These calculated values have been blurred a little, so none is exact

{"formula": "alpha-quartz SiO2", "sg": "P3221", "case": "nearest-neighbour configuration of N substituting for O and the P-on-Si substitution", "xc": "approximate HSE06", "binding energy with pair and constituents neutral [eV]": 5.53}
{"formula": "monoclinic HfO2", "sg": "P21/c", "case": "Ca on Hf's site next to Sr on Hf's site", "xc": "approximate HSE06", "remark": "the host may rearrange around Ca_Hf–Sr_Hf(-1); the host may rearrange around Ca_Hf–Sr_Hf(-2)", "transition level below conduction band (-1/-2) [eV]": 4.26}
{"formula": "diamond-cubic Ge", "case": "B on the Ge sublattice with the V_Ge defect as its nearest neighbour", "xc": "approximate HSE06", "binding energy (positive if they attract) (B_Ge(-1) + v_Ge(0) → B_Ge–v_Ge(-1)) [eV]": -0.32}
{"formula": "4H-SiC", "sg": "P63mc", "case": "complex of Ga in place of one Si atom and a vacant Si site", "xc": "approximate HSE06", "remark": "Ga_Si–v_Si(-4) may not be converged; Ga_Si–v_Si can rearrange into a lower defect", "transition level below conduction band (-3/-4) [eV]": 0.05}
{"formula": "monoclinic ZrO2", "sg": "P21/c", "case": "La on Zr's site next to Nb on Zr's site", "xc": "approximate HSE06", "+1/0 level, VBM-referenced [eV]": 0.96}
{"formula": "diamond cubic Si", "sg": "Fd-3m", "case": "one Zn atom in place of a host Si atom next to a single P atom replacing Si", "xc": "approximate HSE06", "remark": "at or just beyond a band edge in HSE06", "+1/0 level below the conduction band minimum [eV]": 1.13}
{"formula": "zinc-blende GaAs", "case": "first-neighbour pair formed by Sn at a site normally held by Ga and the S-on-As substitution", "xc": "approximate HSE06", "complex binding energy for total charge +2 [eV]": -0.21}
{"formula": "wurtzite AlN", "sg": "P63mc", "case": "Y at a site normally held by Al next to Si on the Al sublattice", "xc": "approximate HSE06", "binding energy (positive if they attract) (Si_Al(-1) + Y_Al(0) → Si_Al–Y_Al(-1)) [eV]": 0.55}
{"formula": "HfZrO4", "sg": "Pc", "case": "Y at a site normally held by Hf immediately neighbouring a single Sr atom replacing Hf, an ordered alloy", "xc": "approximate HSE06", "defect-pair binding energy for Sr_Hf(0) + Y_Hf(-1) → Sr_Hf–Y_Hf(-1) [eV]": 0.61}
{"formula": "alpha-Al2O3", "sg": "R-3c", "case": "complex of F on the O site and a La_Al substitution", "xc": "approximate HSE06", "ε(+2/+1) above the valence band maximum [eV]": 0.74}
{"formula": "orthorhombic NiSi", "case": "substitutional Nb on the Ni sublattice diffusing with a Ni vacancy", "xc": "approximate r2SCAN", "long-range migration barrier (along [0 1 0]) [eV]": 1.95}
{"formula": "diamond", "case": "Be on C's site next to Si on C's site", "xc": "approximate HSE06", "binding energy (attraction positive) for Be_C(-2) + Si_C(0) → Be_C–Si_C(-2) [eV]": -1.58}
{"formula": "zinc-blende InP", "sg": "F-43m", "case": "P in place of one In atom paired with Si at an In site", "xc": "approximate HSE06", "Fermi-level-dependent binding energy at the valence band's top [eV]": -0.85}
{"formula": "CaF2", "sg": "Fm-3m", "case": "Cr in interstitial configuration in charge state +3, fluorite-type, unpaired electrons: 3", "xc": "approximate r2SCAN", "migration energy (in all three dimensions) [eV]": 2.15}
{"formula": "β-Ga2O3", "case": "single Ti atom replacing Ga directly beside the In-on-Ga substitution", "xc": "approximate HSE06", "energy of the +1/0 transition above the valence band top [eV]": 3.55}
{"formula": "bixbyite In2O3", "case": "N_O substitutional defect next to Zn occupying one In site", "xc": "approximate HSE06", "neutral-state association energy [eV]": 1.18}
{"formula": "alpha-GaN", "case": "Cd replacing a Ga atom next to Zn substituting for Ga", "xc": "approximate HSE06", "transition level for 0/-1 relative to the VBM [eV]": 0.46}
{"formula": "molybdenite (MoS2)", "sg": "P63/mmc", "case": "O_S-V_Mo complex", "xc": "approximate HSE06", "binding energy of the pair in charge state -2 [eV]": 0.29}
{"formula": "hexagonal BN", "case": "O on N's site next to a vacancy of B", "xc": "approximate HSE06", "remark": "v_B can rearrange into a lower defect", "fixed-charge binding energy (q = 0) [eV]": 3.09}
{"formula": "rhombohedral LaAlO3", "sg": "R-3c", "case": "vacancy on the lanthanum site beside substitutional magnesium on the aluminum sublattice", "xc": "approximate HSE06", "-3/-4 thermodynamic level below the CBM [eV]": 4.2}
{"formula": "GaSb", "case": "interstitial Au atom [+1], zinc-blende", "xc": "approximate r2SCAN", "migration energy (in all three dimensions) [eV]": 0.22}
{"formula": "beta-Si3N4", "sg": "P63/m", "case": "substitutional O on the N site adjacent to the C-on-N substitution", "xc": "approximate HSE06", "transition level above valence band (+2/+1) [eV]": 0.68}
{"formula": "hafnon, HfSiO4", "case": "B on Si's site next to N on O's site", "xc": "approximate HSE06", "binding energy at E_F = the conduction band's bottom [eV]": -0.89}
{"formula": "2H-WS2", "sg": "P63/mmc", "case": "one O atom in place of a host S atom and C substituting for S side by side", "xc": "approximate HSE06", "remark": "C_S–O_S(0) has its parts in two layers", "binding energy with the Fermi level at the valence band's top [eV]": -0.03}